Surrogate-model predictions

Within ML-predicted r2SCAN+rVV10, Pd (001) on RuB2 (110) (remark: this method has passed no lab check, and failed one on pairs that react) is found to have a separation work of 4.33 J/m².
Within ML-predicted r2SCAN+rVV10, GaF3 (01-12) deposited on AlN (10-10) is found to have an ideal work of separation (W_sep) of 1.65 J/m².
LaRh (010) deposited on Ta (111) was studied in ML-predicted r2SCAN+rVV10, where its ideal work of separation (W_sep) equals 2.7 J/m².
Within ML-predicted r2SCAN+rVV10, Ac (110) deposited on Mo (111) is found to have an ideal work of separation (W_sep) of 2.88 J/m².
P4/mmm TiAlN2(110) [rock salt (100)] on P63/mmc PdTe(10-11) was studied in ML-predicted r2SCAN+rVV10, where its ideal work of separation (W_sep) equals 1.29 J/m².
MoP (10-11) deposited on Tl (10-10) was studied in ML-predicted r2SCAN+rVV10, where its ideal work of separation (W_sep) equals 1.78 J/m².
Within ML-predicted r2SCAN+rVV10, AlN (10-10) deposited on ZnSiN2 (100) is found to have an ideal work of separation (W_sep) of 4.61 J/m².
Within ML-predicted r2SCAN+rVV10, Cr5B3 (001) deposited on CaZnF4 (001) (remark: this method failed a lab check: work of separation) is found to have an ideal work of separation (W_sep) of 1.73 J/m².
Cmc21 MoP2(021) on R-3m TlBiS2(10-11) was studied in ML-predicted r2SCAN+rVV10 (remark: this method failed a lab check: work of separation), where its ideal work of separation (W_sep) equals 0.99 J/m².
Within ML-predicted r2SCAN+rVV10, I-42m Ag2BaGeS4(001) on Fm-3m MgO(100) is found to have an ideal work of separation (W_sep) of 0.44 J/m².
Within ML-predicted r2SCAN+rVV10, NbO (110) deposited on Sn (110) is found to have an ideal work of separation (W_sep) of 1.97 J/m².
Within ML-predicted r2SCAN+rVV10, Sr2NI (10-14) deposited on CdZnTe2 (112) [zincblende (110)] is found to have an ideal work of separation (W_sep) of 0.63 J/m².
TaSb2 (10-1) deposited on YPt2 (111) was studied in ML-predicted r2SCAN+rVV10, where its ideal work of separation (W_sep) equals 2.36 J/m².
Zr2InN (10-10) deposited on Ca3SnO (110) was studied in ML-predicted r2SCAN+rVV10 (remark: this method failed a lab check: work of separation), where its ideal work of separation (W_sep) equals 0.89 J/m².
Within ML-predicted r2SCAN+rVV10, Ag (100) deposited on TmTl (111) is found to have an ideal work of separation (W_sep) of 1.91 J/m².
CaMoO4 (001) deposited on ferroelectric orthorhombic HfO2 (100) was studied in ML-predicted r2SCAN+rVV10, where its ideal work of separation (W_sep) equals 2.23 J/m².